* SrGeO$_3$/KTaO$_3$ heterojunction grown on NaTaO$_3$(001): an ML model of a dielectric-dependent hybrid+SOC (remark: this method failed a lab check) barrier height for holes going from SrGeO$_3$ to KTaO$_3$ 0.43 eV
* β-In$_{0.5}$Ga$_{1.5}$O$_3$/β-Al$_{0.75}$In$_{0.5}$Ga$_{0.75}$O$_3$ heterojunction grown on β-Ga$_2$O$_3$(010): an ML model of a dielectric-dependent hybrid+SOC (remark: this method failed a lab check) barrier height for holes going from β-In$_{0.5}$Ga$_{1.5}$O$_3$ to β-Al$_{0.75}$In$_{0.5}$Ga$_{0.75}$O$_3$ 0.00 eV
* β-Al$_{0.5}$In$_{0.25}$Ga$_{1.25}$O$_3$/β-AlIn$_{0.5}$Ga$_{0.5}$O$_3$ heterojunction grown on β-Ga$_2$O$_3$($\bar{2}$01): an ML model of a dielectric-dependent hybrid+SOC (remark: this method failed a lab check) barrier height for holes going from β-Al$_{0.5}$In$_{0.25}$Ga$_{1.25}$O$_3$ to β-AlIn$_{0.5}$Ga$_{0.5}$O$_3$ -0.08 eV
* CaTiO$_3$/PbZrO$_3$ heterojunction grown on LaInO$_3$(001): an ML model of a dielectric-dependent hybrid+SOC (remark: this method failed a lab check) barrier height for holes going from CaTiO$_3$ to PbZrO$_3$ -0.56 eV
* LaInO$_3$/BaHf$_{0.75}$Sn$_{0.25}$O$_3$ heterojunction grown on LaInO$_3$(001): an ML model of a dielectric-dependent hybrid+SOC (remark: this method failed a lab check) barrier height for holes going from LaInO$_3$ to BaHf$_{0.75}$Sn$_{0.25}$O$_3$ 0.57 eV
* PbSnO$_3$/Ba$_{0.5}$Pb$_{0.5}$TiO$_3$ heterojunction grown on NdScO$_3$(001): an ML model of a dielectric-dependent hybrid+SOC (remark: this method failed a lab check) barrier height for holes going from PbSnO$_3$ to Ba$_{0.5}$Pb$_{0.5}$TiO$_3$ -0.23 eV
* PbZrO3/Ba0.5Pb0.5SnO3 on Ba0.5Ca0.5Zr0.75Ti0.25O3(001): an ML model of a dielectric-dependent hybrid+SOC (remark: this method failed a lab check) barrier height for holes going from PbZrO$_3$ to Ba$_{0.5}$Pb$_{0.5}$SnO$_3$ 0.91 eV
* PbZr0.5Ti0.5O3/KNbO3 on LaAl0.25Sc0.75O3(001): an ML model of a dielectric-dependent hybrid+SOC (remark: this method failed a lab check) barrier height for holes going from PbZr$_{0.5}$Ti$_{0.5}$O$_3$ to KNbO$_3$ 0.81 eV
* LaLuO$_3$/K$_{0.5}$Ag$_{0.5}$Ta$_{0.75}$Sb$_{0.25}$O$_3$ heterojunction grown on SrZrO$_3$(001): an ML model of a dielectric-dependent hybrid+SOC (remark: this method failed a lab check) barrier height for holes going from LaLuO$_3$ to K$_{0.5}$Ag$_{0.5}$Ta$_{0.75}$Sb$_{0.25}$O$_3$ 0.22 eV
* K$_{0.5}$Ag$_{0.5}$NbO$_3$/PbHf$_{0.5}$Ge$_{0.5}$O$_3$ heterojunction grown on SrTiO$_3$(001): an ML model of a dielectric-dependent hybrid+SOC (remark: this method failed a lab check) barrier height for holes going from K$_{0.5}$Ag$_{0.5}$NbO$_3$ to PbHf$_{0.5}$Ge$_{0.5}$O$_3$ -0.36 eV
* BaTi$_{0.5}$Ge$_{0.5}$O$_3$/CaHfO$_3$ heterojunction grown on KTaO$_3$(001): an ML model of a dielectric-dependent hybrid+SOC (remark: this method failed a lab check) barrier height for holes going from BaTi$_{0.5}$Ge$_{0.5}$O$_3$ to CaHfO$_3$ 0.50 eV
* NaTa$_{0.5}$Sb$_{0.5}$O$_3$/K$_{0.5}$Na$_{0.5}$TaO$_3$ heterojunction grown on BaSnO$_3$(001): an ML model of a dielectric-dependent hybrid+SOC (remark: this method failed a lab check) barrier height for holes going from NaTa$_{0.5}$Sb$_{0.5}$O$_3$ to K$_{0.5}$Na$_{0.5}$TaO$_3$ -0.28 eV